Machine-learning estimates for known or invented materials (not calculations):

Sc₄TiGe₉Pb₅O₃₆ [P-1, no. 2]
functional: ML-r2SCAN
electronic part of the relative permittivity at the r²SCAN level: 4.68

NaBiSe₂ [R-3m, no. 166]
functional: ML-r2SCAN
electronic part of the relative permittivity at the r²SCAN level: 9.3

CaInFeF₆ [P312, no. 149]
functional: ML-HSE06
optical dielectric constant: 2.44

NaDySe₂ [R-3m, no. 166]
functional: ML-r2SCAN
electronic part of the relative permittivity at the r²SCAN level: 5.46